AgTi2S4 (10-1) surface (C2/m) by ML-r2SCAN meta-GGA → r2SCAN-calculated nitrogen adsorption energy ΔE_N 0.87 eV
Mn3FeNi6 (010) surface (Cm) by an ML model of the study of adsorption in HSE06+D4 (starting from r²SCAN's structures) → energy of adsorption of OH from the D4-corrected HSE06 hybrid functional -1.08 eV